ML-r2SCAN predicts that Y2Ir4CuGe3 (space group No. 115) has a predicted Eg (with SOC) of 0.00 eV.